Machine-learned estimates follow: all values approximate what the named method would give, and none is a calculation or measurement. Some random noise has been added.

Turning to Si substituting for Se and a single Ni atom replacing W side by side in 1L WSe2 (remark: all defects neutral), the ML-estimated DFT-HSE06 defect-pair binding energy amounts to about 2.31 eV.
We consider the Cl interstitial in the interfacial region of BaSi/Si(100) (remark: an idealized interface), for which the ML-estimated DFT-r2SCAN segregation energy per dopant atom is -4.0 eV.
According to ML-estimated DFT-HSE06, the stepwise interstitial binding energy for the complex formed when one C atom in an interstitial position joins a vacant site bordered by three Sn in substitutional positions in α-germanium (remark: all defects neutral) equals 4.1 eV.
Next is a layer of Au(001) on a substrate of rock salt-structured MgO(001) with 10.1 O atoms per square nanometre sandwiched between them (remark: not checked against measurements), where ML-estimated DFT-r2SCAN puts the relaxed separation work (lower of the values for leaving the impurity on the film or on the substrate) at 0.4 J m⁻².
With exchange and correlation described by ML-estimated DFT-HSE06, the pairing energy for neutral pair from neutral constituents (isolated defects minus complex) for Zr on Ge's site next to interstitial S in zinc-blende SiGe (F-43m, an ordered alloy) is 2.20 eV.
ML-estimated DFT-HSE06 predicts the neutral-interstitial binding energy for the defect in Ge made by adding an extra Mo atom between lattice sites to a complex of one vacancy and four B on adjoining lattice sites to be 4.0 eV.
For the segregation energy (minimum dopant energy over interface sites minus its energy within the semiconductor) of C substituting for Si sitting between the CaGe film and the Si(110) surface (remark: an idealized interface), ML-estimated DFT-r2SCAN yields about -0.58 eV.
What does ML-estimated DFT-HSE06 give for the Eb (energy released on pairing) for neutral defects of platinum at an interstitial site paired with strontium incorporated on the hafnium sublattice in HfSiO4 (#141)? 6.4 eV.
Next is scheelite-structured LiYF4(101) covered first with N at 6.6 atoms per nm² and then with Nb(110) (remark: this method failed a lab check: a work of adhesion's change between two substrates), where ML-estimated r²SCAN+rVV10 puts the impurity-modified work of separation at 0.9 J m⁻².
ML-estimated r²SCAN+rVV10 | the interface between Sb(0001) and TiO2(110) (rutile type) containing O at 7.3 atoms per nm² (remark: this method failed a lab check: a work of adhesion's change between two substrates) | relaxed separation work (lower of the values for leaving the impurity on the film or on the substrate) | 1.10 J m⁻²
